Source of all values: a machine-learned model estimating the named method's output, not calculations or measurements. Some random noise has been added.

For interstitial Li trapped by a monovacancy with two P substituted in its first shell in α-Ge (remark: all defects neutral), the estimated HSE06 incremental interstitial binding energy is about 2.08 eV.
Checked the estimated HSE06 pairing energy (neutral pair from neutral constituents, isolated defects minus complex) for a Zr(Ge)-Br(Ge) pair in Ge and got about 3.0 eV.
If you need the E_bind (neutral pair from neutral constituents, positive means attraction) for substitutional calcium neighboring substitutional magnesium in Ge, estimated HSE06 gives 2.3 eV.
When the vacancy-centred B3V cluster in diamond cubic Si (Fd-3m) with the Na interstitial attached is treated with estimated HSE06, the interstitial trapping energy (energy before capture minus energy after, neutral charge states throughout) is 3.8 eV.
Modelling the Co$_{i}$-Cr$_{Si}$ associate in diamond cubic Si (Fd$\bar{3}$m) with estimated HSE06, one finds that the binding energy E$_b$ (neutral defects, energy cost of separating the pair) is 1.7 eV.
Estimated HSE06 | interstitial C next to interstitial S in zinc-blende SiGe (F-43m, an ordered alloy) | binding energy (neutral pair from neutral constituents, energy cost of separating the pair) | 2.1 eV
With estimated HSE06, the binding energy of the complex (neutral defects, energy cost of separating the pair) for a Hf atom occupying a Ge lattice site paired with a Pd interstitial defect (Hf$_{\mathrm{Ge}}$–Pd$_{\mathrm{i}}$) in zinc-blende SiGe (chemically ordered alloy) is 1.9 eV.
The entry for a V_Si-Hf_Ge pair in zincblende Si0.5Ge0.5 (modeled as an ordered alloy) records the estimated HSE06 Eb for neutral pair from neutral constituents (positive if bound) as about 2.6 eV.
Our estimated HSE06 estimate of the interstitial binding energy (relative to the existing neutral cluster and a distant neutral interstitial, positive if bound) for Ag at an interstitial site trapped by a vacancy decorated with four As on adjacent substitutional sites in diamond cubic elemental silicon (Fd3̄m) is 3.00 eV.
The binding energy of the complex (neutral pair from neutral constituents, positive = bound) that estimated HSE06 assigns to a vacancy–Ni defect pair (V_Si–Ni_i) in diamond cubic Si (Fd-3m, cubic) is about 3.0 eV.
